# Neural-network predictions for real and hypothetical materials (not first-principles results)

Compound & Space group & Theory & Absorptive part ε2 of the complex permittivity for 633 nm light \\
\hline
Sc5RuMg2 & Pbam & ML-DFT-r2SCAN & 15.6 \\